Machine-learning estimates, not calculations

Task: estimate the ML-r2SCAN+rVV10 result for Zr(0001) on GeO2(101) (rutile structure) (remark: this method failed a lab check: a work of adhesion's change between two substrates).
Answer: reversible work per unit area to separate the interface into two free surfaces 5.88 J/m^2

Q: What does ML-r2SCAN+rVV10 give for Ta2Se3(10-1) (P2_1/m)/PdGa(110) (P2_13)?
A: The work per unit area to separate the interface into two free surfaces is 1.02 J/m^2.

Task: estimate the ML-r2SCAN+rVV10 result for Sb2Te(0001) (P-3m1)/ScAs(100) (Fm-3m).
Answer: work per unit area to separate the interface into two free surfaces 0.59 J/m^2

Task: estimate the ML-r2SCAN+rVV10 result for P3121 BiPO4(0001) on P63/mmc MoTe2(0001).
Answer: work per unit area to separate the interface into two free surfaces 0.26 J/m^2

Task: estimate the ML-r2SCAN+rVV10 result for NdPt2(100) (Fd-3m)/BaTiO3(100) (P4mm) (remark: this method failed a lab check: work of separation).
Answer: work per unit area to separate the interface into two free surfaces 2.89 J/m^2

Task: estimate the ML-r2SCAN+rVV10 result for In(110) (I4/mmm)/Ta2C(01-11) (P-3m1).
Answer: work per unit area to separate the interface into two free surfaces 2.22 J/m^2

Task: estimate the ML-r2SCAN+rVV10 result for TaTe2(20-1) (C2/m)/Ir(111) (Fm-3m).
Answer: work per unit area to separate the interface into two free surfaces 1.54 J/m^2

Q: What does ML-r2SCAN+rVV10 give for P6422 TaSi2(0001) on Cmcm ScSi(010)?
A: The work per unit area to separate the interface into two free surfaces is 3.22 J/m^2.

Q: What does ML-r2SCAN+rVV10 give for P6/mmm YB2(11-20) on P6/mmm YbSi2(11-21)?
A: The work per unit area to separate the interface into two free surfaces is 2.83 J/m^2.

Q: What does ML-r2SCAN+rVV10 give for HfN(100) (Fm-3m)/WS2(0001) (P6_3/mmc) (remark: this method failed a lab check: work of separation)?
A: The work per unit area to separate the interface into two free surfaces is 1.06 J/m^2.

Q: What does ML-r2SCAN+rVV10 give for Sr2Ge(100) (Pnma)/MgCN2(01-12) (R-3m)?
A: The work per unit area to separate the interface into two free surfaces is 0.69 J/m^2.

Task: estimate the ML-r2SCAN+rVV10 result for Ta2O5(100) (C2/c)/Rb2O(111) (Fm-3m).
Answer: work per unit area to separate the interface into two free surfaces 0.56 J/m^2

Task: estimate the ML-r2SCAN+rVV10 result for Pm-3m LaB6(111) on P3121 GeO2(10-10) (remark: this method failed a lab check: work of separation).
Answer: work per unit area to separate the interface into two free surfaces 2.57 J/m^2

Q: What does ML-r2SCAN+rVV10 give for LuRh2(110) (Fd-3m)/Al(111) (Fm-3m)?
A: The work per unit area to separate the interface into two free surfaces is 3.91 J/m^2.

Task: estimate the ML-r2SCAN+rVV10 result for Ba2Nb5O9(001) (P4/mmm)/Sc2C(0001) (P-3m1).
Answer: work per unit area to separate the interface into two free surfaces 2.34 J/m^2

Q: What does ML-r2SCAN+rVV10 give for HfH2(101) (I4/mmm)/ZrTe3(001) (P2_1/m)?
A: The work per unit area to separate the interface into two free surfaces is 1.02 J/m^2.

Task: estimate the ML-r2SCAN+rVV10 result for MoSi2(110) (I4/mmm)/MoSe2(0001) (P6_3/mmc) (remark: this method failed a lab check: work of separation).
Answer: work per unit area to separate the interface into two free surfaces 0.71 J/m^2

Q: What does ML-r2SCAN+rVV10 give for W(110) (Pm-3n)/BaSnF6(01-12) (R-3) (remark: this method failed a lab check: work of separation)?
A: The work per unit area to separate the interface into two free surfaces is 2.43 J/m^2.

Q: What does ML-r2SCAN+rVV10 give for TiAl(101) on LaPO4(010) (monazite structure) (remark: this method failed a lab check: a work of adhesion's change between two substrates)?
A: The reversible work per unit area to separate the interface into two free surfaces is 1.04 J/m^2.

Task: estimate the ML-r2SCAN+rVV10 result for N-terminated tungsten carbide-structured TaN(0001) covered by Li(110) (remark: this method has passed no lab check, and failed one on pairs that react).
Answer: reversible work per unit area to separate the interface into two free surfaces 4.11 J/m^2

Task: estimate the ML-r2SCAN+rVV10 result for Ho(10-10) (P6_3/mmc)/Pt2Ge3(001) (Pnma).
Answer: work per unit area to separate the interface into two free surfaces 3.59 J/m^2

Task: estimate the ML-r2SCAN+rVV10 result for Al(111) (Fm-3m)/SrSnO3(010) (Pnma) (remark: this method failed a lab check: work of separation).
Answer: work per unit area to separate the interface into two free surfaces 2.26 J/m^2

Task: estimate the ML-r2SCAN+rVV10 result for P6/mmm NdGa2(10-11) on I-42d ZnCN2(100) (remark: this method failed a lab check: work of separation).
Answer: work per unit area to separate the interface into two free surfaces 1.12 J/m^2

Q: What does ML-r2SCAN+rVV10 give for Ti3B4(001) (Immm)/YGe(111) (Cmcm)?
A: The work per unit area to separate the interface into two free surfaces is 2.2 J/m^2.